Estimated by a model fitted to DFT

[surrogate r²SCAN+rVV10] Pm-3m TmTl(100) on Pca21 HfO2(100) (remark: this method failed a lab check: work of separation): work of separation = 2.87 J/m²
[surrogate r²SCAN+rVV10] cubic tantalum nitride (100) on a cubic V3Ge(100) substrate: work of separation = 3.05 J/m²
[surrogate r²SCAN+rVV10] hexagonal cadmium(0001) on a trigonal hafnium disulfide (0001) substrate (remark: this method failed a lab check: work of separation): work of separation = 0.48 J/m²
[surrogate r²SCAN+rVV10] hexagonal Nb3Te4(10-10) on a tetragonal barium tungstate (101) substrate (remark: this method failed a lab check: work of separation): work of separation = 0.91 J/m²
[surrogate r²SCAN+rVV10] Pm-3m MgAg(100) on Pm-3m CsPbF3(100) (remark: this method failed a lab check: work of separation): work of separation = 1.03 J/m²
[surrogate r²SCAN+rVV10] Pnma Cr3C2(101) on P63/mmc LaSeF(10-10) (remark: this method failed a lab check: work of separation): work of separation = 0.84 J/m²
[surrogate r²SCAN+rVV10] indium(101)/barium tungstate (101) interface (remark: this method failed a lab check: a work of adhesion's change between two substrates): work of separation = 0.39 J/m²
[surrogate r²SCAN+rVV10] orthorhombic indium phosphate (011) on an orthorhombic Ta3I7(001) substrate: work of separation = 0.17 J/m²